Compound & Space group & Theory & Remark & Result \\
\hline
amorphous SiO$_2$/HfO$_2$ with a mixed-oxide dipole layer (50% Be, 50% In, 10.9×10¹⁴ cations/cm²) & - & ML-r2SCAN & a learned potential made the glass; this method failed a lab check; the HfO2 is largely crystalline & threshold shift -0.038 V \\
Pt3Cu2Zn & P2/m & ML-r2SCAN & - & formation energy -0.31 eV/atom \\
trigonal Zr$_4$Al$_2$CN & P$\bar{3}$m1, trigonal & ML-r2SCAN & - & bulk modulus 139 GPa \\
tetragonal Zr$_8$Co$_2$Pd & P4/mmm, tetragonal & ML-r2SCAN & - & shear modulus 43.0 GPa \\